In5 Lu6 O18 Rh1 (Cm)
functional: ML-r2SCAN meta-GGA
mean electron mass: 0.4 electron masses

B3 Fe3 K5 Ni2 O37 Ta9 (Pnma)
functional: ML-r2SCAN+U
mean electron mass: 2.3 electron masses

GePtFeO5 (P21/c)
functional: ML-r2SCAN+U
mean electron mass: 1.5 electron masses

ordered ZnSe0.25S0.75 (R3m)
functional: ML-r2SCAN+rVV10
mean electron mass: 0.19 electron masses

Co1 Mn1 O2 (P42/nmc)
functional: ML-r2SCAN meta-GGA
mean electron mass: 0.5 electron masses

Al1 B12 H48 Y3 (Aea2)
functional: ML-r2SCAN meta-GGA
mean electron mass: 2.5 electron masses

N4H8Br4O2Te (Cmcm)
functional: ML-r2SCAN+rVV10
mean electron mass: 0.8 electron masses

Ba12 Bi2 O3 Os4 (Pmmn)
functional: ML-r2SCAN+rVV10, without spin-orbit coupling, over all directions
mean electron mass: 1.0 electron masses

K2Au2ZrSe4 (C222)
functional: ML-r2SCAN+rVV10
mean electron mass: 0.3 electron masses

C6H16Tl2F4N2O6P2 (P21/c)
functional: ML-r2SCAN+rVV10
mean electron mass: 1.6 electron masses

AuIrBr4 (C2/c)
functional: ML-r2SCAN+rVV10
mean electron mass: 1.5 electron masses

Eu1 F5 Ga1 (C2/c)
functional: ML-r2SCAN meta-GGA
mean electron mass: 0.5 electron masses